According to ML-r2SCAN+rVV10 shifted to the HSE06 gap, orthorhombic CdCaTe2 in Pmmn, orthorhombic has an optical absorption edge at 1 μm⁻¹ (direct transitions only) of 1.99 eV. At the ML-r²SCAN level, orthorhombic Sc7SiS5 in Cmcm, orthorhombic shows an interband ε_2 averaged over 800–2500 nm of 33.9. According to ML-r2SCAN with HSE06's shift, amorphous Ge34Al24Ga23W19 oxide (remark: a learned potential made the glass; this method failed a lab check) has a RI at 633 nm of 1.751. According to ML-r²SCAN, monoclinic Sc8C3O3N in C2/c, monoclinic has a reflectance (λ = 450 nm) of 28.9 %.